Estimated by a model fitted to DFT

When I4/mcm Mo2B(211) on P-6m2 NbN(10-10) is calculated with surrogate r²SCAN+rVV10, the work of separation per unit area is 3.3 J m⁻².
When cubic Nb<sub>3</sub>Al<sub>2</sub>C(100) grown on rock-salt NbN(100) is calculated with surrogate r²SCAN+rVV10, the work of separation per unit area is 3.58 J m⁻².